Machine-learning estimates, not calculations

| formula | method | remark | work of separation [J/m²] |
|---|---|---|---|
| V(110) on a Na$_{2}$O(110) substrate | ML-predicted r2SCAN+rVV10 | this method failed a lab check: a work of adhesion's change between two substrates | 1.8 |